At the ML-r2SCAN+rVV10 with HSE06 band edges level, Bi_S in monoclinic P2S7 (space group P2_1/c) (remark: further charges may be stable) shows a transition level above valence band (+1/0) of 1.2 eV. At the ML-r2SCAN with HSE06 band edges level, Cl_O in monoclinic Li3SbO4 (space group P2/c) (remark: further charges may be stable) shows a transition level above valence band (+1/0) of 4.2 eV. At the ML-DD-RSH-CAM level, Ge_S in orthorhombic Cd2GeS4 (space group Pnma) (remark: further charges may be stable) shows a transition level above valence band (+1/0) of 1.9 eV. At the ML-DD-RSH-CAM level, v_P in triclinic potassium aluminum phosphide K3AlP2 (space group P-1) (remark: further charges may be stable) shows a transition level above valence band (+1/0) of 1.7 eV. At the ML-HSE06 hybrid DFT level, H_i in triclinic MgScO4·H2O (space group P-1) (remark: further charges may be stable) shows a transition level above valence band (+1/0) of 1.9 eV. At the ML-HSE06 hybrid DFT level, F_S in tetragonal neodymium sulfide Nd10S19 (space group P4_2/n) (remark: further charges may be stable; 4f levels left out) shows a transition level above valence band (+1/0) of 1.2 eV. At the ML-HSE06 hybrid DFT level, Ni_Mg in tetragonal magnesium cadmium zinc selenide MgCd2ZnSe4 (space group I-4) (remark: further charges may be stable) shows a transition level above valence band (+1/0) of 0.1 eV. According to ML-r2SCAN with HSE06 band edges, v_O in rhombohedral Sr6YRh(AlO3)6 (space group R-3) (remark: further charges may be stable) has a transition level above valence band (+1/0) of 2.9 eV.